Machine-learning estimates for possibly hypothetical materials:

[ML-HSE] SrSbO2Br [Cmcm]: predicted bandgap energy = 3.99 eV
[ML-HSE] Cs2ScTe [Cmcm]: predicted bandgap energy = 0.00 eV
[ML-GW (G₀W₀@r2SCAN)] MgBeTe2 [Pmn2_1]: predicted bandgap energy = 3.43 eV
[ML-HSE] CuPd2GeS4 [I-42m]: predicted bandgap energy = 0.00 eV